| Formula | Symmetry | Theory | Remark | Result |
|---|---|---|---|---|
| RbSmMg3TeSe2O14 | P2/c | ML-r²SCAN | 4f levels left out | predicted band gap 3.4 eV |
| Pm-3m SrZrO3(100) on F-43m ZnS(110) | - | ML-r²SCAN+rVV10 with HSE06 band edges | - | valence offset (film less substrate) -0.9 eV |